RuMg3Sc3Te2 in P-62m by ML-r²SCAN => R(550 nm) 42.5 %